ML estimates for possibly hypothetical materials (not first-principles results).

Task: estimate the ML-r2SCAN+rVV10 with HSE06 band edges result for R-3c AlF3(0001) on R-3m KLaO2(10-14).
Answer: valence-band offset (AlF3 minus KLaO2) -6.57 eV

Q: What does ML-HSE06 hybrid DFT give for Pu2Tl6Mo4O21 (Pm)?
A: The estimated VBM–CBM gap is 2.43 eV.

Q: What does ML-r2SCAN meta-GGA give for Pt2NdAs2 (I4/mmm)?
A: The bulk elastic modulus is 129 GPa.

Q: What does ML-r2SCAN+rVV10 give for a-C0.4H0.37Si0.23 (mass density 1.929 g cm⁻³) (remark: a learned potential made the glass)?
A: The tensile modulus is 105 GPa.

Q: What does ML-r2SCAN meta-GGA give for amorphous SiO2/HfO2 with an oxide layer of Th, at 3.6×10¹⁴ cations/cm² (remark: a learned potential made the glass; this method failed a lab check; the HfO2 is largely crystalline)?
A: The threshold-voltage change (ΔVTH) is -0.413 V.

Q: What does ML-r2SCAN meta-GGA give for the (061) CoCeGe2 surface (Cmcm)?
A: The vacuum work function is 3.81 eV.

Task: estimate the ML-r2SCAN meta-GGA result for a-Ga24Ge7Se16Te53 (remark: a learned potential made the glass).
Answer: total dielectric constant (electronic + ionic) 19.7

Q: What does ML-r2SCAN meta-GGA give for LaBO3 (P21)?
A: The electronic dielectric permittivity εel (r2SCAN meta-GGA) is 3.49.

Task: estimate the ML-r2SCAN+rVV10 result for the As(0001)/ML GaSe junction.
Answer: work of adhesion W_adh for rigid separation 0.24 J m-2

Task: estimate the ML-r2SCAN meta-GGA result for MgB3OP3 (Pmn21).
Answer: electronic dielectric permittivity εel (r2SCAN meta-GGA) 7.77

Task: estimate the ML-r2SCAN+rVV10 result for CoLa2Se4 (C2).
Answer: heat of formation -1.72 eV/atom

Q: What does ML-DD-RSH-CAM give for a vacancy on the O sublattice (V_O) in ScOCl (P4/nmm) (remark: further charges may be stable)?
A: The (0/1+) charge transition level above the VBM is 4.71 eV.

Task: estimate the ML-r2SCAN and r2SCAN+rVV10 result for VAg3SeS3 (R3m).
Answer: total (electronic + ionic) dielectric constant 6.04

Q: What does ML-r2SCAN+rVV10 with HSE06 band edges give for CoF2(100) (P42/mnm)/ZnS(110) (F-43m)?
A: The valence-band offset (CoF2 minus ZnS) is -1.12 eV.

Task: estimate the ML-r2SCAN+rVV10 result for a-Y0.53Al0.47OxNy (N/(N+O) = 0.29) (remark: a learned potential made the glass).
Answer: energy of formation -2.93 eV/atom

Q: What does ML-r2SCAN+rVV10 give for HgZn3Te4 (P2/c)?
A: The mh is 0.51 m_0.

Task: estimate the ML-RPBE result for the (001) surface of B5Te2 (Cmcm).
Answer: RPBE ΔE_ads(*N) 1.98 eV

Task: estimate the ML-HSE06 hybrid DFT result for Mg3Tl4Cl10 (I4/mmm).
Answer: estimated VBM–CBM gap 4.78 eV

Task: estimate the ML-r2SCAN+rVV10 with HSE06 band edges result for SrWO4(001) (I41/a)/KLuS2(0001) (R-3m).
Answer: valence-band offset (SrWO4 minus KLuS2) -5.23 eV

Task: estimate the ML-r2SCAN+rVV10 with HSE06 band edges result for a film of TiN(100) (Fm-3m) on SrV2O6(100) (Pnma) (remark: this method failed a lab check).
Answer: barrier height ΦBn 0.60 eV

Task: estimate the ML-r2SCAN with HSE06 band edges result for vanadium substituting for Cl in Zn2O3H3Cl (Pnma) (remark: further charges may be stable).
Answer: (0/1+) charge transition level above the VBM 3.29 eV

Task: estimate the ML-HSE06 hybrid DFT result for O on F's site in ScInSnPbF8 (R3c) (remark: further charges may be stable).
Answer: acceptor ionization energy (1-/0) 1.13 eV

Q: What does ML-r2SCAN+rVV10 give for Zr13O14Se12 (P4/nmm)?
A: The heat of formation is -2.78 eV/atom.

Task: estimate the ML-r2SCAN+rVV10 with HSE06 band edges result for RbYS2(11-20) (R-3m)/SiO2(10-10) (P3221).
Answer: valence-band offset (RbYS2 minus SiO2) 2.90 eV